Compound	Space group	Functional	Ionic permittivity
CaO6STe	C2/m	ML-r2SCAN+U and HSE06	7.7